None of the values below was calculated or measured; each is a machine-learned estimate of what the named method would yield. Some random noise has been added.

We consider the Cd(0001)/TiO2-ended BaTiO3(001) (cubic perovskite structure) interface with 0.42 ML of Cr (remark: this method failed a lab check: a work of adhesion's change between two substrates), for which the ML-estimated r2SCAN+rVV10 relaxed separation work is 1.7 J/m².
When the Hf interstitial at the interface between HfSi (FeB type) and SiGe(110) (remark: an idealized interface) is treated with ML-estimated r2SCAN, the bulk-to-interface transfer energy (dopant energy at the best interface site minus that in the semiconductor) is -2.6 eV.
Here the segregation energy (energy change on moving the dopant from inside the semiconductor to its most stable interface site) for a single Mn interstitial placed at the SrSi (relaxed from COD 1538529)-on-Ge(001) interface (remark: an idealized interface) is given by ML-estimated r2SCAN as about -2.0 eV.
For a system consisting of substitutional Pt on the Mo site next to a single Cl atom replacing S in MoS2 (P63/mmc), the ML-estimated HSE06 complex binding energy (sum of the two neutral formation energies minus that of the neutral pair) is 2.0 eV.
We report the ML-estimated r2SCAN relaxed adhesion energy (work per area to split the interface, minimized over which surface keeps the impurity) for MnP-type NiGe(210) covered first with Zr impurities at 1.2e15 cm⁻² and then with Ni(111) (remark: not checked against measurements) as 3.31 J/m².
Based on ML-estimated r2SCAN, the relaxed separation energy per unit area for Ca(001) deposited over Ti impurities at 8.0e14 cm⁻² on β-gallia-type Ga2O3(100) (remark: not checked against measurements) is estimated at 1.7 J/m2.
Density functional theory with ML-estimated HSE06 puts the pairing energy (isolated neutral defects minus neutral pair, positive if bound) for a vacancy left by a missing O atom paired with Pt occupying one Al site at nearest-neighbour distance in α-Al2O3 at 3.31 eV.
Density functional theory with ML-estimated r2SCAN+rVV10 puts the relaxed work of separation (impurity left on the energetically preferred surface) for Cu3Au(111) in contact with Co2Si-type Ni2Si(101) across an interface containing 7.4 atoms/nm² of F (remark: this method has passed no lab check, and failed one on pairs that react) at 1.2 J/m².
Density functional theory with ML-estimated HSE06 puts the pair binding energy (neutral charge states, negative if unbound) for Au at a site normally held by Si directly beside one vanadium atom in an interstitial position in SiGe, ordered as zinc blende (the real alloy is random) at about 1.87 eV.
With exchange and correlation described by ML-estimated HSE06, the stepwise interstitial binding energy for the complex formed when an interstitial Li atom joins a complex of one vacancy and one Ga on adjoining lattice sites in Si (remark: all defects neutral) is 1.3 eV.
Note on a defect pair in HfZrO4 (Pc) with interstitial Cr next to a single Mn atom replacing Hf: pair binding energy (neutral charge states, negative if unbound) with ML-estimated HSE06 is 7.1 eV.
ML-estimated HSE06 puts the total cluster binding energy for a single Si2N2V defect in Ge (remark: all defects neutral) at about 3.5 eV.
The ML-estimated r2SCAN functional places the segregation energy (negative when the best interface site is more stable than a site inside the semiconductor) for substitutional Mg on the Si site at an interface site in the Bi/Si(111) stack (remark: an idealized interface) at -1.76 eV.
Next is a defect pair in monolayer MoS2 with an extra Hf atom on the monolayer next to substitutional H on the S site, where ML-estimated HSE06 puts the binding energy (separated minus paired, all defects neutral) at 1.87 eV.
